Surrogate-model predictions

P4/mmm MnAl(201) on Cc Ga2Se3(010) by ML-estimated r2SCAN+rVV10 (remark: this method failed a lab check: work of separation) => work of separation 1.43 J/m²
Pb(111)/monazite-structured LaPO4(010) stack by ML-estimated r2SCAN+rVV10 (remark: this method failed a lab check: a work of adhesion's change between two substrates) => work of separation 0.34 J/m²
Pm-3n V3Ge(100) on P-62m Pd2Ge(10-10) by ML-estimated r2SCAN+rVV10 => work of separation 3.83 J/m²
cubic CdS(110) covered by cubic C(100) by ML-estimated r2SCAN+rVV10 => work of separation 2.22 J/m²
orthorhombic NiGe(011) covered by β-Mo2N(001) by ML-estimated r2SCAN+rVV10 => work of separation 2.47 J/m²
α-Ti3SiC2(0001) covered by trigonal V6C5(0001) by ML-estimated r2SCAN+rVV10 => work of separation 5.93 J/m²
cubic V3Si(111) covered by orthorhombic PtSi(011) by ML-estimated r2SCAN+rVV10 => work of separation 4.37 J/m²
bcc Na(111) covered by B20 PdGa(100) by ML-estimated r2SCAN+rVV10 => work of separation 1.36 J/m²
cubic TmAu(100) covered by hexagonal Nb5N6(10-10) by ML-estimated r2SCAN+rVV10 => work of separation 4.15 J/m²
γ′-Cu3Al(100) covered by hexagonal AuSn(10-11) by ML-estimated r2SCAN+rVV10 => work of separation 2.07 J/m²
rock-salt LaBi(100) covered by MoSi2-type TaNi2(001) by ML-estimated r2SCAN+rVV10 => work of separation 2.17 J/m²
Pm-3m LaPb3(110) on Fm-3m CaO(100) by ML-estimated r2SCAN+rVV10 (remark: this method failed a lab check: work of separation) => work of separation 0.77 J/m²
R-3m Bi2Te3(0001) on Fd-3m C(111) by ML-estimated r2SCAN+rVV10 => work of separation 1.17 J/m²
cubic KCl(100) covered by cubic LaTe(100) by ML-estimated r2SCAN+rVV10 (remark: this method failed a lab check: work of separation) => work of separation 0.49 J/m²
hexagonal PtSb(10-10) covered by tetragonal FePt(101) by ML-estimated r2SCAN+rVV10 => work of separation 1.97 J/m²
P63/mmc Tc(10-11) on R-3c Ga2O3(10-11) by ML-estimated r2SCAN+rVV10 (remark: this method failed a lab check: work of separation) => work of separation 2.69 J/m²